These calculated values have been blurred a little, so none is exact.

The approximate DFT (r2SCAN) binding energy (positive if they attract) (Si_Ga(+1) + H_i(+1) → Si_Ga–H_i(+2)) for a complex of a hydrogen interstitial and silicon replacing gallium (H_i–Si_Ga) in monoclinic InGaZnO4 (P2/m, #10, chemically ordered alloy) is about 0.0 eV.
The approximate hybrid DFT (HSE06) functional places the binding energy (positive if they attract) (Fermi level at the conduction band's bottom) for a complex of chlorine replacing oxygen and chlorine replacing oxygen (Cl_O–Cl_O) in wurtzite ZnO (P6_3mc, #186) at -0.3 eV.
The approximate hybrid DFT (HSE06) binding energy (positive if they attract) (Fermi level at the conduction band's bottom) for a complex of arsenic replacing silicon and arsenic replacing silicon (As_Si–As_Si) in zinc-blende Si0.5Ge0.5 (chemically ordered alloy) (remark: As_Si–As_Si can rearrange into a lower defect) is -0.16 eV.
For a complex of indium replacing hafnium and carbon replacing oxygen (In_Hf–C_O) in monoclinic HfO2 (remark: the host may rearrange around C_O–In_Hf(+2)), the approximate PBE0 binding energy (positive if they attract) (C_O(+3) + In_Hf(-1) → C_O–In_Hf(+2)) is about 1.3 eV.
Here the binding energy (positive if they attract) (C_N(0) + C_N(+1) → C_N–C_N(+1)) for C on N's site next to C on N's site in h-BN (P63/mmc) is given by approximate PBE0 as 0.02 eV.
The approximate hybrid DFT (HSE06) data give the binding energy (positive if they attract) (N_O(0) + N_O(+3) → N_O–N_O(+3)) for a complex of nitrogen replacing oxygen and nitrogen replacing oxygen (N_O–N_O) in monoclinic InGaZnO4 (P2/m, #10, chemically ordered alloy) (remark: N_O–N_O(+3) may not be converged; the host may rearrange around N_O(+3); N_O(+3) may not be converged) as 3.23 eV.
In the case of a complex of an oxygen-on-nitrogen antisite and a nitrogen-on-oxygen antisite (O_N–N_O) in orthorhombic Si2N2O (Cmc2_1, #36), the binding energy (positive if they attract) (N_O(0) + O_N(+1) → N_O–O_N(+1)) from approximate DFT (r2SCAN) is 0.2 eV.
Method: approximate PBE0; property: binding energy (positive if they attract) (Nb_Hf(+1) + N_i(+1) → Nb_Hf–N_i(+2)); structure: Nb on Hf's site next to interstitial N in monoclinic HfO2 (P21/c) (remark: Nb_Hf–N_i can rearrange into a lower defect; N_i can rearrange into a lower defect); value: about 0.31 eV.
Evaluating the binding energy (positive if they attract) (v_Ge(-1) + O_i(0) → v_Ge–O_i(-1)) for a complex of an oxygen interstitial and a monovacancy (O_i–Va_Ge) in diamond-cubic Ge with approximate DFT (r2SCAN) gives 1.39 eV.
The approximate hybrid DFT (HSE06) value of the binding energy (positive if they attract) (Sb_Si(+1) + Si_i(+2) → Sb_Si–Si_i(+3)) for Sb on Si's site next to interstitial Si in diamond cubic Si (Fd-3m) is -0.2 eV.
At the approximate DFT (r2SCAN) level, the binding energy (positive if they attract) (Mg_Al(-1) + v_Al(-2) → Mg_Al–v_Al(-3)) for a complex of a vacant aluminum site and magnesium replacing aluminum (Va_Al–Mg_Al) in α-Al2O3 (remark: Mg_Al–v_Al can rearrange into a lower defect; v_Al can rearrange into a lower defect) is about -0.97 eV.
According to approximate PBE0, the binding energy (positive if they attract) (C_Al(+1) + O_i(-2) → C_Al–O_i(-1)) for a complex of interstitial oxygen and carbon replacing aluminum (O_i–C_Al) in sapphire (Al2O3) equals 3.63 eV.
Evaluating the binding energy (positive if they attract) (Ta_Hf(-2) + Y_Hf(-1) → Ta_Hf–Y_Hf(-3)) for a complex of yttrium replacing hafnium and tantalum replacing hafnium (Y_Hf–Ta_Hf) in orthorhombic HfO2 (Pca2_1, #29) (remark: some electrons of Ta_Hf–Y_Hf(-3) may be the host's own) with approximate DFT (r2SCAN) gives 0.02 eV.
Next is a complex of yttrium replacing hafnium and tantalum replacing hafnium (Y_Hf–Ta_Hf) in monoclinic ordered Hf0.5Zr0.5O2 (Pc, #7, chemically ordered alloy), where approximate DFT (r2SCAN) puts the binding energy (positive if they attract) (Ta_Hf(+1) + Y_Hf(0) → Ta_Hf–Y_Hf(+1)) at about -0.3 eV.
